## LuScTe2Se2 in C2/c, Lu vacancy, in the growth that favours it most
ML-r2SCAN with HSE06 band edges results
remark: further charges may be stable
formation energy with Fermi level in mid gap: 1.08 eV

## rhombohedral BaSrCd2O2S2 in R3m, #160, Sr-on-S antisite (Sr_S), in the growth that favours it most
ML-r2SCAN with HSE06 band edges results
remark: further charges may be stable
formation energy with Fermi level in mid gap: 2.44 eV

## Ge3TeS2 in P3m1, interstitial S, in the growth that favours it most
ML-r2SCAN with HSE06 band edges results
remark: further charges may be stable
formation energy with Fermi level in mid gap: 1.48 eV

## rhombohedral Bi6SeO12 in R-3, #148, Sb replacing Se (Sb_Se), in the growth that favours it most
ML-r2SCAN with HSE06 band edges results
remark: further charges may be stable
formation energy with Fermi level in mid gap: -0.24 eV

## calcium metagermanate garnet, La replacing Ca (La_Ca), in the growth that favours it most
ML-r2SCAN with HSE06 band edges results
remark: further charges may be stable
formation energy with Fermi level in mid gap: -0.91 eV

## monoclinic LuIn3O6 in P21/m, #11, O self-interstitial (O_i), in the growth that favours it most
ML-r2SCAN with HSE06 band edges results
remark: further charges may be stable
formation energy with Fermi level in mid gap: 2.64 eV

## Ru2Ge3 in Pbcn, interstitial P, in the growth that favours it most
ML-r2SCAN with HSE06 band edges results
remark: further charges may be stable
formation energy with Fermi level in mid gap: 3.01 eV

## orthorhombic Cs2KAl10In3P14 in P212121, #19, Al monovacancy (V_Al), in the growth that favours it most
ML-r2SCAN with HSE06 band edges results
remark: further charges may be stable
formation energy with Fermi level in mid gap: 2.45 eV